Estimated by a model fitted to DFT

Crystal & Space group & System & Theory & Remark & Ε(+4/+2) − E_V [eV] \\
\hline
wurtzite ZnO & P63mc & P_O-Li_i pair & ML-estimated HSE06 & shallow levels aren't counted & 0.03 \\